A fitted model's guesses for known or invented materials (not simulated directly).

[ML-r²SCAN] Si–La–Al–O–N glass (27.8 at.% Si, 6.4 at.% La, 1.4 at.% Al, 58.6 at.% O and 5.8 at.% N) (remark: a learned potential made the glass): formation energy = -2.87 eV/atom
[ML-r²SCAN] InAlP2(001)–LaPd5 interface: interfacial energy = -0.36 J/m^2
[ML-r²SCAN] Hf2Pt2Pb (space group P4/mbm): electrical resistivity at 300 K = 32.1 uOhm cm
[ML-r²SCAN] InGaS3(10-12) slab (space group P6_3/mmc): E_vac − E_VBM = 6.40 eV